Estimated by a model fitted to DFT

| Crystal | Method | Remark | Result |
|---|---|---|---|
| TiNiSn(100) (F-43m) on top of CaHBr(001) (P4/nmm) | ML-estimated r²SCAN+rVV10 | - | interface separation energy 0.37 J m-2 |
| C2/m TaSb2(001) on I4/mcm Mo5Ge3(101) | ML-estimated r²SCAN+rVV10 | - | interface separation energy 3.63 J m-2 |
| I4/mmm Ba2ZrO4(001) on R-3m Ba2PCl(10-14) | ML-estimated r²SCAN+rVV10 | - | interface separation energy 0.53 J m-2 |
| Ba3SnO(110) (Pm-3m) on top of Hf3AlN(010) (Cmcm) | ML-estimated r²SCAN+rVV10 | - | interface separation energy 1.54 J m-2 |
| Al(100) (Fm-3m) on top of LiCl(100) (Fm-3m) | ML-estimated r²SCAN+rVV10 | this method failed a lab check: work of separation | interface separation energy 0.25 J m-2 |
| GaAs(110) (F-43m) on top of RbLuS2(10-14) (R-3m) | ML-estimated r²SCAN+rVV10 | - | interface separation energy 0.47 J m-2 |
| La(001) on top of TaC(001) (rock salt type) | ML-estimated r²SCAN+rVV10 | this method has passed no lab check, and failed one on pairs that react | work of interfacial separation per unit area 2.28 J m-2 |
| Pm-3m NdHg(111) on P-6m2 LiPd(0001) | ML-estimated r²SCAN+rVV10 | - | interface separation energy 2.56 J m-2 |